Properties predicted by machine learning for possibly hypothetical materials

an ML model of a dielectric-dependent hybrid + SOC run on KSb0.5Ta0.5O3/LaSc0.75Al0.25O3 interface, pseudomorphic on Ba0.5Pb0.5TiO3(001) (remark: this method failed a lab check) finished: hole barrier from the first layer into the second = -0.58 eV
an ML model of a dielectric-dependent hybrid + SOC run on CaSnO3/K0.5Ag0.5Ta0.25Nb0.75O3 interface, pseudomorphic on SrTiO3(001) (remark: this method failed a lab check) finished: hole barrier from the first layer into the second = -1.20 eV
an ML model of a dielectric-dependent hybrid + SOC run on NaNbO3/Pb0.5Ba0.5TiO3 interface, pseudomorphic on BaSnO3(001) (remark: this method failed a lab check) finished: hole barrier from the first layer into the second = -0.37 eV
an ML model of a dielectric-dependent hybrid + SOC run on SrGe0.75Ti0.25O3/Na0.5K0.5TaO3 interface, pseudomorphic on La0.5Y0.5ScO3(001) (remark: this method failed a lab check) finished: hole barrier from the first layer into the second = 0.36 eV
an ML model of a dielectric-dependent hybrid + SOC run on Sr0.5Ba0.5ZrO3/CaZrO3 interface, pseudomorphic on CaZrO3(001) (remark: this method failed a lab check) finished: hole barrier from the first layer into the second = -0.02 eV
an ML model of a dielectric-dependent hybrid + SOC run on β-Ga0.75Al1.25O3/β-Al1.25In0.5Ga0.25O3 interface, pseudomorphic on β-Al0.5In0.25Ga1.25O3(010) (remark: this method failed a lab check) finished: hole barrier from the first layer into the second = 0.09 eV
an ML model of a dielectric-dependent hybrid + SOC run on SrSnO3/AgTaO3 interface, pseudomorphic on BaTiO3(001) (remark: this method failed a lab check) finished: hole barrier from the first layer into the second = -1.18 eV
an ML model of a dielectric-dependent hybrid + SOC run on CaTiO3/La0.5Bi0.5Al0.25Sc0.75O3 interface, pseudomorphic on NdScO3(001) (remark: this method failed a lab check) finished: hole barrier from the first layer into the second = -0.58 eV
an ML model of a dielectric-dependent hybrid + SOC run on β-Al0.75In0.5Ga0.75O3/β-Al0.25In0.25Ga1.5O3 interface, pseudomorphic on β-Ga2O3(010) (remark: this method failed a lab check) finished: hole barrier from the first layer into the second = 0.03 eV
an ML model of a dielectric-dependent hybrid + SOC run on β-Al0.5In0.5GaO3/β-In0.5Ga1.5O3 on β-Ga2O3(−201) (remark: this method failed a lab check) finished: hole barrier from the first layer into the second = 0.08 eV
an ML model of a dielectric-dependent hybrid + SOC run on β-Al1.25In0.25Ga0.5O3/β-Ga0.75Al1.25O3 interface, pseudomorphic on β-Ga2O3(001) (remark: this method failed a lab check) finished: hole barrier from the first layer into the second = -0.01 eV
an ML model of a dielectric-dependent hybrid + SOC run on β-Al1.25In0.5Ga0.25O3/β-Ga2O3 on β-Al0.25In0.5Ga1.25O3(010) (remark: this method failed a lab check) finished: hole barrier from the first layer into the second = -0.20 eV